# Machine-learning estimates for materials that may not exist

Task: estimate the ML-r2SCAN+rVV10 shifted to the HSE06 gap result for AsSCl in P21/c.
Answer: photon energy hν at the 1 per micron onset of direct absorption 3.3 eV

Q: What does ML-r2SCAN give for LuPt in P31m, trigonal?
A: The Debye characteristic temperature is 198 K.

Task: estimate the ML-r2SCAN result for Cu2Pd in P-3m1.
Answer: lowest bare plasma energy over all polarisations 6.5 eV

Q: What does ML-r2SCAN give for Mn<sub>3</sub>ZnNi<sub>16</sub>Sn<sub>3</sub>Ir in C2/m, monoclinic?
A: The cell volume per atom is 12 Å³ per atom.

Q: What does ML-r2SCAN+rVV10 give for Ba<sub>16</sub>La<sub>3</sub>P<sub>4</sub>N<sub>4</sub> in Amm2, orthorhombic?
A: The cohesive energy is 3.8 eV/atom.

Q: What does ML-r2SCAN+rVV10 give for the Rb<sub>2</sub>S(101) [Pnma]/LiCl(100) [Fm-3m] interface?
A: The minimum atom–atom distance between film and substrate is 2.6 Å.

Task: estimate the ML-r2SCAN result for Ra2LaReO6 in I4/m.
Answer: absolute value of the spin polarization at E<sub>F</sub> 66 %

Task: estimate the ML-r2SCAN result for K<sub>3</sub>Ta<sub>5</sub>O<sub>14</sub> in C2/m, monoclinic.
Answer: vibrational Helmholtz free energy at 298 K 31 meV atom⁻¹

Task: estimate the ML-r2SCAN result for CdBeSe<sub>2</sub> in Pmn2<sub>1</sub>, orthorhombic.
Answer: ⟨ħω_LO⟩ 34 meV

Q: What does ML-r2SCAN and r2SCAN+rVV10 give for Sr4Po3S in P2/c?
A: The max. polar LO freq. is 217 cm-1.

Q: What does ML-r2SCAN+rVV10 give for CsFr<sub>3</sub>Se<sub>2</sub> in C2/m, monoclinic?
A: The longitudinal sound velocity is 2.1 km/s.